crystal	symmetry	case	functional	vacuum work function [eV]
Ag6Te2Se	C2/m	(20-1) surface	ML-r2SCAN meta-GGA	4.94